Approximate values from a learned model for known or invented materials (not calculations):

[ML-DD-RSH-CAM] germanium(II) oxide (GeO) (Pca21), F_O defect (remark: further charges may be stable): transition level above valence band (+1/0) = 1.99 eV
[ML-r2SCAN with HSE06 band edges] CaCo2O4 (P21/c), Si_Co defect (remark: further charges may be stable): transition level above valence band (+1/0) = 2.32 eV
[ML-DD-RSH-CAM] KBaRhH6 (F-43m), K vacancy (remark: further charges may be stable): transition level above valence band (+1/0) = 1.63 eV
[ML-DD-RSH-CAM] SrSi2O5 (C2/c), interstitial O (remark: further charges may be stable): transition level above valence band (+1/0) = 2.76 eV
[ML-DD-RSH-CAM] GaP (F-43m), Zn on P's site (remark: further charges may be stable): transition level above valence band (+1/0) = 1.08 eV
[ML-DD-RSH-CAM] Ba2MgBiSb (Cmc21), La_Ba defect (remark: further charges may be stable): transition level above valence band (+1/0) = 1.24 eV
[ML-PBE0] dysprosium borate (DyBO3) (P-1), V_B defect (remark: further charges may be stable; 4f levels left out): transition level above valence band (+1/0) = 2.26 eV
[ML-hybrid DFT (HSE06)] aluminum tetraoxycarbide (Al4CO4) (Cmc21), C_O defect (remark: further charges may be stable): transition level above valence band (+1/0) = 1.96 eV
[ML-hybrid DFT (HSE06)] BaAu2O4 (I41/a), F on O's site (remark: further charges may be stable): transition level above valence band (+1/0) = 1.81 eV
[ML-hybrid DFT (HSE06)] La3BiS6 (R-3), Bi_S defect (remark: further charges may be stable): transition level above valence band (+1/0) = 1.16 eV
[ML-hybrid DFT (HSE06)] ordered Cs1.5K0.5HfO3 (Pmc21), Al_O defect (remark: further charges may be stable): transition level above valence band (+1/0) = 3.42 eV
[ML-DD-RSH-CAM] Sr2LaSbO6 (P21/c), V_O defect (remark: further charges may be stable): transition level above valence band (+1/0) = 3.99 eV
[ML-DD-RSH-CAM] AsSBr (P21/c), V_Br defect (remark: further charges may be stable): transition level above valence band (+1/0) = 1.75 eV
[ML-DD-RSH-CAM] BaZn2(AsO4)2 (P21/c), F_O defect (remark: further charges may be stable): transition level above valence band (+1/0) = 5.16 eV
[ML-hybrid DFT (HSE06)] Bi2MnHfS6 (Pmn21), O_Bi defect (remark: further charges may be stable): transition level above valence band (+1/0) = 0.50 eV
[ML-DD-RSH-CAM] SrGa2As2 (P2/m), Mo_As defect (remark: further charges may be stable): transition level above valence band (+1/0) = 0.01 eV
[ML-r2SCAN with HSE06 band edges] lutetium niobate (LuNbO4) (Pnc2), Mg_Lu defect (remark: further charges may be stable): transition level above valence band (+1/0) = 0.76 eV
[ML-r2SCAN with HSE06 band edges] TiSn3Po2O12 (Pm), O_i defect (remark: further charges may be stable): transition level above valence band (+1/0) = 0.94 eV
[ML-r2SCAN with HSE06 band edges] ordered Sn0.5Ge0.5O2 (I41md), I_O defect (remark: further charges may be stable): transition level above valence band (+1/0) = 2.98 eV
[ML-r2SCAN with HSE06 band edges] MgHfN2 (I41/amd), Si on N's site (remark: further charges may be stable): transition level above valence band (+1/0) = 1.23 eV
[ML-hybrid DFT (HSE06)] Zn2TeS (Cm), Co on Zn's site (remark: further charges may be stable): transition level above valence band (+1/0) = 0.01 eV
[ML-r2SCAN+rVV10 with HSE06 band edges] Ag2MoS4 (P-42m), Sr_Ag defect (remark: further charges may be stable): transition level above valence band (+1/0) = 0.99 eV
[ML-r2SCAN with HSE06 band edges] GaAs (F-43m), Al on As's site (remark: further charges may be stable): transition level above valence band (+1/0) = 0.16 eV
[ML-DD-RSH-CAM] ScAlO3 (R-3), O vacancy (remark: further charges may be stable): transition level above valence band (+1/0) = 5.23 eV
[ML-r2SCAN with HSE06 band edges] Ca2PdO4 (Pbam), Sc on Ca's site (remark: further charges may be stable): transition level above valence band (+1/0) = 1.68 eV
[ML-r2SCAN+rVV10 with HSE06 band edges] β-zirconium nitride bromide, zirconium-site vanadium (remark: further charges may be stable): transition level above valence band (+1/0) = 1.40 eV
[ML-DD-RSH-CAM] Rb4TiGaCuO6 (Pm), interstitial H (remark: further charges may be stable): transition level above valence band (+1/0) = 3.57 eV
[ML-hybrid DFT (HSE06)] ZrNbWN5 (Pmmn), Nb_i defect (remark: further charges may be stable): transition level above valence band (+1/0) = 1.95 eV
[ML-r2SCAN with HSE06 band edges] BeMo3Se4 (P1), O_Se defect (remark: further charges may be stable): transition level above valence band (+1/0) = 0.11 eV
[ML-r2SCAN+rVV10 with HSE06 band edges] ordered Al4ZnTe0.5Se0.5As4 (Cmcm), V_As defect (remark: further charges may be stable): transition level above valence band (+1/0) = 1.13 eV
[ML-hybrid DFT (HSE06)] ordered CaZr0.5Ti0.5SiO5 (P-1), Nb_Ti defect (remark: further charges may be stable): transition level above valence band (+1/0) = 3.94 eV
[ML-r2SCAN with HSE06 band edges] AgIn3P2Se2 (P-4m2), V_P defect (remark: further charges may be stable): transition level above valence band (+1/0) = 0.69 eV